Estimates for ideal, clean interfaces

{"formula": "iron(II) fluoride (101) (P4_2/mnm) with a disilicon dinitride oxide (100) (Cmc2_1) overlayer", "xc": "ML-estimated r2SCAN+rVV10", "ideal work of separation [J/m^2]": 2.5}
{"formula": "titanium monosilicide (110) with an AgMg (110) overlayer", "xc": "ML-estimated r2SCAN+rVV10", "remark": "this method has passed no lab check, and failed one on pairs that react", "ideal work of separation [J/m^2]": 1.9}
{"formula": "AgIn5Se8 (001) (P-42m) with a TiGa3 (112) (I4/mmm) overlayer", "xc": "ML-estimated r2SCAN+rVV10", "remark": "this method failed a lab check: work of separation", "ideal work of separation [J/m^2]": 0.8}
{"formula": "lithium oxide (111) (Fm-3m) with a Zr2InN (0001) (P6_3/mmc) overlayer", "xc": "ML-estimated r2SCAN+rVV10", "remark": "this method failed a lab check: work of separation", "ideal work of separation [J/m^2]": 1.2}
{"formula": "LaPt2 (110) (Fd-3m) with a rhodium silicide (110) (P2_13) overlayer", "xc": "ML-estimated r2SCAN+rVV10", "ideal work of separation [J/m^2]": 3.1}
{"formula": "molybdenum disilicide (001) (I4/mmm) with a MnIr (112) (P4/mmm) overlayer", "xc": "ML-estimated r2SCAN+rVV10", "ideal work of separation [J/m^2]": 3.9}
{"formula": "niobium pentoxide (100) with a calcium (001) overlayer", "xc": "ML-estimated r2SCAN+rVV10", "remark": "this method failed a lab check: a work of adhesion's change between two substrates", "ideal work of separation [J/m^2]": 2.7}
{"formula": "dimolybdenum carbide (010) (Pbcn) with a nickel carbide (01-12) (R-3c) overlayer", "xc": "ML-estimated r2SCAN+rVV10", "ideal work of separation [J/m^2]": 5.1}
{"formula": "SrVO3 (110) with a tin (100) overlayer", "xc": "ML-estimated r2SCAN+rVV10", "remark": "this method has passed no lab check, and failed one on pairs that react", "ideal work of separation [J/m^2]": 0.6}
{"formula": "Pm-3m Ba3SnO(100) on I-4 Cu2ZnSnS4(100)", "xc": "ML-estimated r2SCAN+rVV10", "remark": "this method failed a lab check: work of separation", "ideal work of separation [J/m^2]": 2.2}
{"formula": "P63/mmc LiO(0001) on P-3m1 BaMg2P2(10-11)", "xc": "ML-estimated r2SCAN+rVV10", "ideal work of separation [J/m^2]": 1}
{"formula": "Li(110) on B-ended ReB2(0001) (rhenium diboride structure)", "xc": "ML-estimated r2SCAN+rVV10", "remark": "this method has passed no lab check, and failed one on pairs that react", "ideal work of separation [J/m^2]": 2.8}
{"formula": "Ta2GaC (0001) (P6_3/mmc) with a palladium monogermanide (011) (Pnma) overlayer", "xc": "ML-estimated r2SCAN+rVV10", "ideal work of separation [J/m^2]": 3.5}
{"formula": "tantalum disilicide (10−11) with a platinum (111) overlayer", "xc": "ML-estimated r2SCAN+rVV10", "remark": "this method has passed no lab check, and failed one on pairs that react", "ideal work of separation [J/m^2]": 4.4}
{"formula": "I4/mmm ZrAl3(001) on Pm-3n V3Si(100)", "xc": "ML-estimated r2SCAN+rVV10", "ideal work of separation [J/m^2]": 3.5}
{"formula": "C-terminated Ti3AlC (001) with an iridium (001) overlayer", "xc": "ML-estimated r2SCAN+rVV10", "remark": "this method has passed no lab check, and failed one on pairs that react", "ideal work of separation [J/m^2]": 5.3}